NiSi on α-Ga2O3(0001)
functional: ML-r2SCAN with HSE06 band edges
remark: this method failed a lab check
n-type barrier height: 0.4 eV

ScAl3 contact to 3C-SiC (100)
functional: ML-r2SCAN with HSE06 band edges
remark: this method failed a lab check
n-type barrier height: 0.3 eV

Ba contact to GaN (10-10)
functional: ML-r2SCAN with HSE06 band edges
remark: this method failed a lab check
n-type barrier height: 0.9 eV

CrB on BeTe(001)
functional: ML-r2SCAN with HSE06 band edges
remark: this method failed a lab check
n-type barrier height: 2.0 eV

Nb4N5 contact to GaN (10-10)
functional: ML-r2SCAN with HSE06 band edges
remark: this method failed a lab check
n-type barrier height: 0.8 eV

LaSi contact to GaN (000-1)
functional: ML-r2SCAN with HSE06 band edges
remark: this method failed a lab check
n-type barrier height: 0.9 eV

ErPt2 contact to Si (100), with interfacial H
functional: ML-r2SCAN with HSE06 band edges
remark: this method failed a lab check; 4f levels left out
n-type barrier height: 0.5 eV

CaSi contact to ZnO (0001)
functional: ML-r2SCAN with HSE06 band edges
remark: this method failed a lab check
n-type barrier height: -0.8 eV

Pd2As on Ge(001)
functional: ML-r2SCAN with HSE06 band edges
remark: this method failed a lab check
n-type barrier height: 0.6 eV

TiRu contact to AlP (001)
functional: ML-r2SCAN with HSE06 band edges
remark: this method failed a lab check
n-type barrier height: 0.6 eV

ScIr2 contact to AlGaAs2 (110)
functional: ML-r2SCAN with HSE06 band edges
remark: this method failed a lab check
n-type barrier height: 0.7 eV

Re3B contact to ZnO (000-1)
functional: ML-r2SCAN with HSE06 band edges
remark: this method failed a lab check
n-type barrier height: 0.0 eV

GdSi2 contact to O-terminated diamond (111)
functional: ML-r2SCAN with HSE06 band edges
remark: this method failed a lab check; 4f levels left out
n-type barrier height: 3.1 eV

Ru2B3 contact to Si (100)
functional: ML-r2SCAN with HSE06 band edges
remark: this method failed a lab check
n-type barrier height: 0.5 eV

VB2 contact to InAs (110)
functional: ML-r2SCAN with HSE06 band edges
remark: this method failed a lab check
n-type barrier height: -0.6 eV

Re contact to Si (100)
functional: ML-r2SCAN with HSE06 band edges
remark: this method failed a lab check
n-type barrier height: 0.5 eV

NbZn3 on AlGaAs2(001)
functional: ML-r2SCAN with HSE06 band edges
remark: this method failed a lab check
n-type barrier height: 0.9 eV

TiCu2Al contact to AlN (10-10)
functional: ML-r2SCAN with HSE06 band edges
remark: this method failed a lab check
n-type barrier height: 2.5 eV

V3B2 contact to GaN (10-10)
functional: ML-r2SCAN with HSE06 band edges
remark: this method failed a lab check
n-type barrier height: 0.8 eV

Mg3La contact to AlGaAs2 (110)
functional: ML-r2SCAN with HSE06 band edges
remark: this method failed a lab check
n-type barrier height: 0.7 eV

NiB contact to Si (100), with interfacial In
functional: ML-r2SCAN with HSE06 band edges
remark: this method failed a lab check
n-type barrier height: 0.5 eV

Hf2Pd on Si(111)
functional: ML-r2SCAN with HSE06 band edges
remark: this method failed a lab check
n-type barrier height: 0.3 eV

EuSi2 contact to Si (111)
functional: ML-r2SCAN with HSE06 band edges
remark: this method failed a lab check
n-type barrier height: 0.5 eV

YRh5 contact to GaAs (100)
functional: ML-r2SCAN with HSE06 band edges
remark: this method failed a lab check
n-type barrier height: 0.6 eV

MoNi3 contact to c-BN (110)
functional: ML-r2SCAN with HSE06 band edges
remark: this method failed a lab check
n-type barrier height: 3.0 eV

Mg3La contact to Ge (111)
functional: ML-r2SCAN with HSE06 band edges
remark: this method failed a lab check
n-type barrier height: 0.5 eV

ScNiSi on SiGe(001)
functional: ML-r2SCAN with HSE06 band edges
remark: this method failed a lab check
n-type barrier height: 0.4 eV

TiRe on Si(111), with segregated Ir
functional: ML-r2SCAN with HSE06 band edges
remark: this method failed a lab check
n-type barrier height: 0.4 eV

YGa6 on 4H-SiC(0001)
functional: ML-r2SCAN with HSE06 band edges
remark: this method failed a lab check
n-type barrier height: 1.2 eV

HfC contact to 3C-SiC (100)
functional: ML-r2SCAN with HSE06 band edges
remark: this method failed a lab check
n-type barrier height: 0.2 eV

TiZn2 contact to Si (110)
functional: ML-r2SCAN with HSE06 band edges
remark: this method failed a lab check
n-type barrier height: 0.3 eV

ReB2 on F-terminated diamond(111)
functional: ML-r2SCAN with HSE06 band edges
remark: this method failed a lab check
n-type barrier height: 0.7 eV